Estimates from a network trained on simulations for known or invented materials (not calculations)

formula  space group  case  functional  remark  result
monoclinic C₁₀H₉IO₃  P2₁  -  ML-r2SCAN+rVV10  -  predicted band gap 3.22 eV
Al0.5625Ga0.4375As0.3125P0.6875/AlAs0.9375Sb0.0625 on ZnSe0.9375Te0.0625(001)  -  -  ML-HSE06 + spin-orbit coupling  this method failed a lab check  hole barrier from the first layer into the second -0.11 eV
Zr4V2PtAu  C2/m  -  ML-r2SCAN  -  plasma frequency 2.36 eV
crystalline Mo₃AlN₄/amorphous ZrO₂ gate stack  -  -  ML-r2SCAN  a learned potential made the glass  unrelaxed work of separation 2.53 J/m²
monoclinic C₁₇H₁₃CuCl₃O₆  P2  -  ML-HSE06  -  predicted band gap 3.30 eV
TcFeSi  P3m1  -  ML-r2SCAN  -  bulk modulus 253 GPa
rhombohedral Na₈CeO₆(0001)  R3̄  -  ML-r2SCAN  -  ionization potential 2.73 eV
PbSnO₃/LaScO₃ heterojunction, coherently strained to (001)-oriented KNbO₃  -  -  an ML model of a dielectric-dependent hybrid + spin-orbit coupling  this method failed a lab check  electron barrier from the first layer into the second 2.61 eV
ThO₂(111) [Fm3̄m]/HfO₂(001) [P4₂/nmc]  -  -  ML-r2SCAN+rVV10  this method failed a lab check  work of separation 2.30 J/m²
rhombohedral DySCl(0001)  R3̄m  -  ML-r2SCAN  4f levels left out  ionization potential 7.30 eV
rhombohedral Sb  R3̄m  isolated Se solute atom  ML-r2SCAN+rVV10  -  heat of solution from its element -0.07 eV
amorphous Hf₀.₈₆Y₀.₀₉La₀.₀₅O₁.₉₃  -  -  ML-r2SCAN+rVV10  a learned potential made the glass  formation energy -3.76 eV/atom
cubic RuTe₂  -  H interstitial  ML-r2SCAN with HSE06 band edges  further charges may be stable  transition level above valence band (+1/0) 0.78 eV
monoclinic ordered MgSiAs₀.₅P₁.₅  C2  -  ML-r2SCAN  -  static dielectric constant 10.3
tetragonal ZrMnCoP₂  I4̄m2  -  ML-r2SCAN  -  plasma frequency 3.86 eV
amorphous Si₀.₄Ti₀.₃₂Al₀.₁₆Hf₀.₁₂O₁.₉₂  -  -  ML-r2SCAN+rVV10  a learned potential made the glass  density 3.66 g/cm³